Estimates, from a fitted model

# ML-estimated forbidden gap [eV]
In2Na2Se6Sn [Cc] = 2.20
InCu0.0525Ag1.6975Sb5.75Se11 = 0.91
In0.23Ga0.77N = 2.52
Al0.3In1.7S3 = 2.29
Pr0.95Nd0.05N = 1.32
AuPO4 = 2.65
Mn1.84Al0.32Ge0.8064Hf0.0336S4 [No. 62] = 2.39
CaIn2HgH2F8 = 4.17
BaAg2IrO4 = 0.88
EuBS3 = 1.67
ErB(SbO4)2 = 3.54
Ba2NbInS4.2O1.8 = 1.92
SrHgC4(SN)4 = 3.49
K2Sr0.5Ca0.5Ta2O7 = 3.89
BaCd1.98Zn0.02As2 [No. 164] = 0.63
Si3Ir2 = 0.94